Estimates from a network trained on simulations (not calculations).

With ML-r²SCAN, we obtain for hexagonal barium niobium oxide (BaNb4O11) (space group P6322) (remark: without LO-TO splitting) a highest optical phonon frequency at Γ of 879 cm^-1.
With ML-r²SCAN, we obtain for ZnMo (space group Cmmm) (remark: without LO-TO splitting) a highest optical phonon frequency at Γ of 265 cm^-1.
With ML-r2SCAN+U, we obtain for Ba3MgFe2O9 (space group P3) (remark: without LO-TO splitting) a highest optical phonon frequency at Γ of 696 cm^-1.
Calculations on KSc(SeO4)2 (space group C2/m) with ML-r2SCAN+U (remark: without LO-TO splitting) yield a highest optical phonon frequency at Γ of 989 cm^-1.